ML-r2SCAN predicts that amorphous cobalt-tantalum-nitrogen (34 at.% Co, 17 at.% Ta and 49 at.% N) (remark: a learned potential made the glass) has a ΔE$_{form}$ of -0.33 eV/atom. ML-r2SCAN+D3 predicts that amorphous S18Te82 (remark: a learned potential made the glass) has an energy of formation per atom of 0.10 eV/atom. ML-RPBE predicts that the (210) surface plane of Hg$_4$CdSe$_5$ in I$\bar{4}$ has a ΔE_H (RPBE) of 0.68 eV. ML-r2SCAN+rVV10 predicts that the (001) surface plane of NiZn$_{11}$As$_{24}$ in C222 has a surface energy γ of 0.73 J/m2. ML-HSE06 on a learned potential's paths gives Sr migration by the vacancy mechanism in SrIrSeO6 in P-31c (charge: 2, path: the easiest) a migration energy barrier of 1.71 eV. ML-r2SCAN predicts that Sr2FeCo3S8 in R-3m (at 300 K) has a lattice contribution to thermal conductivity in the isotopically pure limit of 4.3 W/mK. an ML model of a dielectric-dependent hybrid + SOC gives Ba0.5Pb0.5SnO3/K0.5Na0.5SbO3 on PbHf0.75Ti0.25O3(001) (remark: this method failed a lab check) a CBM of K$_{0.5}$Na$_{0.5}$SbO$_3$ relative to Ba$_{0.5}$Pb$_{0.5}$SnO$_3$ of -1.75 eV. ML-r2SCAN gives the (111) surface plane of K$_3$ScOs$_2$O$_9$ in P$\bar{4}$3m a surface energy γ of 0.89 J/m2. ML-r2SCAN gives NaYTiO$_4$ in Pnma a G of 46.7 GPa. ML-r2SCAN gives Ba$_6$Cu$_2$Sn$_7$ in C2/m a heat of formation of -0.65 eV/atom. ML-DD-RSH-CAM with spin-orbit coupling predicts that Ti$_3$Sn$_3$Ge$_2$O$_{16}$ in Pc has a predicted energy band gap of 4.88 eV. ML-r2SCAN gives Sr$_2$ScO$_6$ in P$\bar{3}$1m a Drude plasma energy ħΩ_p of 1.83 eV. ML-r2SCAN+rVV10 predicts that the (110) surface plane of CdBeTe$_2$ in I$\bar{4}$2d has a surface energy γ of 0.45 J/m2. ML-r2SCAN with HSE06 band edges predicts that ZrH/AlGaSb$_2$(001) (remark: this method failed a lab check) has an n-SBH of 0.41 eV. ML-r2SCAN gives Ti$_3$AlSn in Fm$\bar{3}$m a heat of formation of -0.32 eV/atom. ML-PBEsol+U predicts that Na$_2$SmUTaO$_8$ in I$\bar{4}$2m has an ε$_s$ of 19.8. ML-r2SCAN gives CuZnS$_2$ in Cmc2$_1$ a heat of formation of -0.57 eV/atom. ML-r2SCAN+rVV10 gives 1L ZrS$_2$ on a Cr(110) electrode an unrelaxed work of adhesion of 2.90 J/m2. ML-r2SCAN+rVV10 gives Pt(001)/WSi$_2$(110) (remark: this method failed a lab check) an interfacial cleavage energy of 5.00 J/m2. ML-r2SCAN+rVV10 gives NaLiAl$_4$Cu$_2$Te$_8$ in I$\bar{4}$2m a m$_e$* of 0.28 m_0. ML-r2SCAN gives the (100) surface of VIn in P4/mmm a WF of 4.02 eV. ML-r2SCAN predicts that the amorphous ZrO$_2$–Y$_3$Pd interface (remark: a learned potential made the glass; this method failed a lab check) has an EWF of 3.57 eV. ML-r2SCAN+rVV10 predicts that Y$_7$B$_3$ in Pmmm has a bulk modulus of 55 GPa. ML-r2SCAN predicts that the (001) surface plane of TiGaSb in P4/nmm has a Cl adsorption energy (r2SCAN) of -0.80 eV. ML-HSE06 predicts that the (11$\bar{2}$0) surface plane of Ga$_2$(SeO$_4$)$_3$ in R$\bar{3}$ (from the bulk band edges) has a valence band maximum below the vacuum level of 11.01 eV. ML-r2SCAN predicts that ZrVAg$_2$ in P4/mmm has a heat of formation of 0.05 eV/atom. ML-r2SCAN predicts that BiZnRuO$_6$ in P312 (at T = 300 K) has a lattice contribution to thermal conductivity in the isotopically pure limit of 4.1 W/mK. ML-r2SCAN predicts that Zn$_{18}$AlZr$_{20}$N$_{40}$ in P1 has a predicted energy band gap of 0.00 eV. ML-HSE06 gives a Cd self-interstitial in Nb$_2$Cd$_3$O$_2$F$_{12}$ in P2$_1$/c (remark: further charges may be stable) a (+/0) charge transition level above the VBM of 4.85 eV. ML-r2SCAN predicts that La$_6$O$_8$Se in R$\bar{3}$ has a heat of formation of -3.53 eV/atom. ML-r2SCAN+rVV10 gives BiIn$_2$S$_4$ in C2/m (at T = 300 K) a lattice contribution to thermal conductivity in the isotopically pure limit of 1.51 W/mK. ML-HSEsol gives Ag8Hg16InGa7Te32 in I-42m a predicted energy band gap of 0.62 eV.